Estimated by a model fitted to DFT

Hf1 O2 (Pca2₁), complex of a substitutional copper impurity at the hafnium site and the iron interstitial; surrogate HSE06 (remark: shallow levels aren't counted); (2-/-) defect level above the top of the valence band: 3.38 eV
monoclinic ZrO2 (P21/c), W on Zr's site next to interstitial Cu; estimated HSE06 (remark: shallow levels aren't counted); (0/+) defect level above the top of the valence band: 4.45 eV
sapphire (Al₂O₃), complex of a substitutional titanium impurity at the aluminum site and the fluorine interstitial; ML-HSE06 (remark: shallow levels aren't counted); (+/2+) defect level above the top of the valence band: 0.21 eV
4H-SiC, complex of a substitutional magnesium impurity at the silicon site and a substitutional selenium impurity at the silicon site; surrogate HSE06 (remark: shallow levels aren't counted); (2-/-) defect level above the top of the valence band: 2.95 eV
diamond cubic Si (Fd3̄m), complex of a substitutional silver impurity and the nickel interstitial; surrogate HSE06 (remark: shallow levels aren't counted); (0/+) defect level above the top of the valence band: 0.2 eV
α-quartz SiO2 (P3221), vacancy of Si next to interstitial K; ML-predicted HSE06 (remark: shallow levels aren't counted); (0/+) defect level above the top of the valence band: 2.05 eV